Approximate values from a learned model for materials that may not exist

With ML-r²SCAN+rVV10 with HSE06 band edges, we obtain for InTaO₄(1̄11) with a K(110) overlayer an n-type Schottky barrier height of 1.15 eV.
Calculations on polar orthorhombic hafnia-type HfO₂(110) with a Co(0001) overlayer with ML-r²SCAN+rVV10 with HSE06 band edges yield an n-type Schottky barrier height of 2.76 eV.
Calculations on SrSnO₃(001) with a Bi(0001) overlayer with ML-r²SCAN+rVV10 with HSE06 band edges yield an n-type Schottky barrier height of 0.35 eV.
With ML-r²SCAN+rVV10 with HSE06 band edges, we obtain for SrO(001) with a CuPd(110) overlayer an n-type Schottky barrier height of 2.64 eV.
With ML-r²SCAN+rVV10 with HSE06 band edges, we obtain for LaInO₃(100) with a Pt₃Sn(111) overlayer an n-type Schottky barrier height of 2.03 eV.
With ML-r²SCAN+rVV10 with HSE06 band edges, we obtain for YAlO₃(100) with a NiAl(110) overlayer an n-type Schottky barrier height of 3.15 eV.
Calculations on bixbyite-type In₂O₃(110) with an AgMg(110) overlayer with ML-r²SCAN+rVV10 with HSE06 band edges yield an n-type Schottky barrier height of -0.33 eV.
With ML-r²SCAN+rVV10 with HSE06 band edges, we obtain for CuZn(110) on LaOBr(001) (matlockite structure) an n-type Schottky barrier height of 1.93 eV.
Calculations on TiO2-terminated SrTiO₃(001) with an Ag(001) overlayer with ML-r²SCAN+rVV10 with HSE06 band edges yield an n-type Schottky barrier height of 0.20 eV.
Calculations on Li₂CO₃(001) with a Ru(0001) overlayer with ML-r²SCAN+rVV10 with HSE06 band edges yield an n-type Schottky barrier height of 4.07 eV.
With ML-r²SCAN+rVV10 with HSE06 band edges, we obtain for Ba(110) on Ga2O3(010) (β-gallia structure) an n-type Schottky barrier height of 0.36 eV.
Calculations on CuAu(101) on WO3(010) (monoclinic tungsten trioxide structure) with ML-r²SCAN+rVV10 with HSE06 band edges yield an n-type Schottky barrier height of 0.09 eV.
Calculations on ThO₂(110) with a Pd(001) overlayer with ML-r²SCAN+rVV10 with HSE06 band edges yield an n-type Schottky barrier height of 3.66 eV.
With ML-r²SCAN+rVV10 with HSE06 band edges, we obtain for Pb(111) on LaScO3(001) (orthorhombic perovskite structure) an n-type Schottky barrier height of 2.47 eV.
Calculations on ZnTiO₃(0001) with a Ni(001) overlayer with ML-r²SCAN+rVV10 with HSE06 band edges yield an n-type Schottky barrier height of 1.80 eV.
Calculations on Pb(111) on Si3N4(10−10) (β-silicon nitride structure) with ML-r²SCAN+rVV10 with HSE06 band edges yield an n-type Schottky barrier height of 3.60 eV.
Calculations on diamond-type C(001) with a Pt(111) overlayer with ML-r²SCAN+rVV10 with HSE06 band edges yield an n-type Schottky barrier height of 4.47 eV.
With ML-r²SCAN+rVV10 with HSE06 band edges, we obtain for Sr₂TiO₄(001) with an Al(001) overlayer an n-type Schottky barrier height of -0.16 eV.
With ML-r²SCAN+rVV10 with HSE06 band edges, we obtain for Al₂SiO₅(101) with a Pd(111) overlayer an n-type Schottky barrier height of 3.46 eV.
Calculations on TeO₂(101) with a Ru(0001) overlayer with ML-r²SCAN+rVV10 with HSE06 band edges yield an n-type Schottky barrier height of 1.83 eV.
With ML-r²SCAN+rVV10 with HSE06 band edges, we obtain for Zr-terminated SrZrO₃(101) with a Ca(001) overlayer an n-type Schottky barrier height of 0.37 eV.
Calculations on Bi₂O₃(010) with an Os(0001) overlayer with ML-r²SCAN+rVV10 with HSE06 band edges yield an n-type Schottky barrier height of 1.27 eV.
With ML-r²SCAN+rVV10 with HSE06 band edges, we obtain for Cr(110) on TiO2-ended SrTiO3(001) (cubic perovskite structure) an n-type Schottky barrier height of 0.00 eV.
With ML-r²SCAN+rVV10 with HSE06 band edges, we obtain for Cd(0001) on AlF3(11−20) (rhombohedral trifluoride structure) an n-type Schottky barrier height of 1.11 eV.
With ML-r²SCAN+rVV10 with HSE06 band edges, we obtain for BaO(110) with a Cu(001) overlayer an n-type Schottky barrier height of 0.76 eV.
Calculations on corundum-type Al₂O₃(112̄0) with a NiAl(110) overlayer with ML-r²SCAN+rVV10 with HSE06 band edges yield an n-type Schottky barrier height of 3.25 eV.
With ML-r²SCAN+rVV10 with HSE06 band edges, we obtain for CaO(001) with a Re(0001) overlayer an n-type Schottky barrier height of 2.47 eV.
With ML-r²SCAN+rVV10 with HSE06 band edges, we obtain for Ru(0001) on ZnAl2O4(001) (spinel structure) an n-type Schottky barrier height of 2.68 eV.
Calculations on LiF(001) with a La(001) overlayer with ML-r²SCAN+rVV10 with HSE06 band edges yield an n-type Schottky barrier height of 4.30 eV.
Calculations on SnO2-terminated BaSnO₃(001) with a Sr(111) overlayer with ML-r²SCAN+rVV10 with HSE06 band edges yield an n-type Schottky barrier height of -0.74 eV.
With ML-r²SCAN+rVV10 with HSE06 band edges, we obtain for CoAl(110) on Li2O(111) (antifluorite structure) an n-type Schottky barrier height of 5.33 eV.
With ML-r²SCAN+rVV10 with HSE06 band edges, we obtain for CaZrO₃(001) with a Cu(111) overlayer an n-type Schottky barrier height of 1.91 eV.